Estimated by a model fitted to DFT

| Compound | Symmetry | Case | Functional | Remark | Result |
|---|---|---|---|---|---|
| sinoite (disilicon dinitride oxide) | - | Al atom occupying a Si lattice site paired with an Y atom occupying a Si lattice site | ML-HSE | shallow levels aren't counted | (+1/0) defect level above the top of the valence band 0.42 eV |
| gallia | C2/m | vacancy-assisted diffusion of substitutional Te on O sites, β-phase, +2 charge state | estimated r²SCAN | - | migration barrier 2.84 eV |